MgNbRu2 [Imm2] was studied in ML-r2SCAN, where its plasma energy ħω_p equals 4.73 eV.
LaSc4Si4 [P2_12_12_1] was studied in ML-r2SCAN, where its predicted E_gap equals 0.00 eV.
Er incorporated on the Cs sublattice (Er_Cs) in CsNa(SH)2 [I4/m] was studied in ML-r²SCAN+rVV10 with HSE06 band edges (remark: further charges may be stable; 4f levels left out), where its E(0/+1) - E_VBM equals 3.57 eV.
Within ML-HSE06, a (1 0 -1)-oriented surface of Ca3ZrZnO5 [C2/c] (from the bulk band edges) is found to have a valence band maximum below the vacuum level of 2.75 eV.
Within ML-r²SCAN with HSE06 band edges, a LaIr5 contact on Si(111), with segregated Sn (remark: this method failed a lab check) is found to have an electron Schottky barrier of 0.55 eV.
Hf3Ti3Te4O24 [C2/m] was studied in ML-HSE06, where its high-frequency dielectric constant ε_∞ equals 4.21.
Within ML-r²SCAN+rVV10, the (100) surface of NaCaBr3 [C2] (from the bulk band edges) is found to have a valence band maximum below the vacuum level of 7.59 eV.
Within ML-r2SCAN, Ni and Cd on each other's sites in LaMgCdNi2Ag2 [I4/mcm] (charge: 0) is found to have an energy cost of swapping two nearby atoms of 0.75 eV.
Within ML-r²SCAN+rVV10 with HSE06 band edges, Rh(001) on NaCl(110) (rock salt structure) is found to have an electron Schottky barrier of 2.56 eV.
Within ML-r²SCAN+rVV10 with HSE06 band edges, the hexagonal WN(0001)/rhombohedral KNdTe2(10-11) contact (remark: this method failed a lab check; 4f levels left out) is found to have an electron Schottky barrier of 0.67 eV.
Within ML-r²SCAN with HSE06 band edges, an As-on-Al antisite defect (As_Al) in GaAl2As3 [Cc] (remark: further charges may be stable) is found to have an E(-1/0) - E_VBM of 2.00 eV.
ordered Mg0.25Cd0.75Cl2 [R-3m] was studied in ML-r²SCAN+rVV10, where its electron effective mass m* equals 0.40 mₑ.
Ba2La17Co3GePd4Rh2 [P63mc] was studied in ML-r2SCAN, where its plasma energy ħω_p equals 1.53 eV.
Within ML-r2SCAN, a (1 0 0)-oriented surface of Cs3Li2GaSn2S8 [P422] is found to have a surface energy per unit area of 0.22 J/m^2.
Li on Ca's site in Ca2ZnZrS5 [Cmc21] was studied in ML-r²SCAN+rVV10 with HSE06 band edges (remark: further charges may be stable), where its E(-1/0) - E_VBM equals 0.23 eV.
Within ML-HSE06 + SOC, the CdTe/InxAl1−xSb (x = 0.5) heterojunction on a (110) CdS0.1875Se0.8125 substrate (remark: this method failed a lab check) is found to have a VBO (first layer relative to the second layer) of -0.50 eV.